Neural-network predictions for known or invented materials.

At the ML-r2SCAN+rVV10 level, amorphous Ni74Ca26 oxynitride with 30% N (remark: a learned potential made the glass) shows a density of 4.82 g/cm³. At the ML-r2SCAN+rVV10 level, a-Zr0.4Ta0.33Ba0.27Ox (remark: a learned potential made the glass) shows a density of 6.24 g/cm³. According to ML-DFT-r2SCAN, Co0.76Hf0.13Si0.11 metallic glass (remark: a learned potential made the glass) has a density of 9.72 g/cm³. At the ML-r2SCAN+rVV10 level, a-Te0.64Sn0.14Ge0.12Si0.1 (remark: a learned potential made the glass) shows a density of 5.35 g/cm³. According to ML-r2SCAN+rVV10, amorphous La57B33Al10 oxide (remark: a learned potential made the glass) has a density of 5.16 g/cm³. According to ML-r2SCAN+rVV10, a-Si0.68Y0.24B0.08Ox (remark: a learned potential made the glass) has a density of 3.00 g/cm³. At the ML-r2SCAN+rVV10 level, amorphous silicon lanthanum aluminum oxynitride (Si0.41La0.4Al0.19O1.393N0.208) (remark: a learned potential made the glass) shows a density of 4.47 g/cm³. At the ML-r2SCAN+rVV10 level, a-Se0.73Al0.23S0.04 (remark: a learned potential made the glass) shows a density of 3.89 g/cm³.